Y2Pd2O7 (space group Fd-3m, #227) | ML-r2SCAN | binding energy of the electron polaron: 56 meV
C16H26N2S2 (space group P-1) | ML-r2SCAN+rVV10 and r2SCAN | binding energy of the electron polaron: 100 meV
K3WO4F (space group I4/mcm, #140) | ML-r2SCAN | binding energy of the electron polaron: 181 meV
Ruddlesden–Popper Sn2Sr3O7 (space group Cmc21, #36) | ML-r2SCAN | binding energy of the electron polaron: 119 meV
ordered Ba0.25Sr0.75O (space group Pm-3m, #221) | ML-r2SCAN+rVV10 and r2SCAN | binding energy of the electron polaron: 162 meV
BaLa2Se4 (space group Pnma) | ML-r2SCAN+rVV10 and r2SCAN | binding energy of the electron polaron: 44 meV
BaCaRhSbO6 (space group R3) | ML-r2SCAN | binding energy of the electron polaron: 105 meV
calcium indate (space group Fd-3m, #227) | ML-r2SCAN | binding energy of the electron polaron: 89 meV
Ag2Al2TeS3 (space group C2) | ML-r2SCAN | binding energy of the electron polaron: 19 meV
Cd8Mg7SrGe16Sb32 (space group I41/amd, #141) | ML-r2SCAN | binding energy of the electron polaron: 5 meV
BaZnHg2B2O6F2 (space group P-3, #147) | ML-r2SCAN | binding energy of the electron polaron: 121 meV
Be(PF6)2 (space group P-1) | ML-r2SCAN+rVV10 and r2SCAN | binding energy of the electron polaron: 240 meV